Surrogate-model predictions

When the complex formed by a substitutional Lu impurity at the Hf site and interstitial N (Lu(Hf)–N(i)) in baddeleyite-type HfO2 is calculated with surrogate HSE06, the binding energy for Lu(Hf)′ + N(i)′ → (Lu(Hf)-N(i))′′ (positive if bound) is -0.07 eV.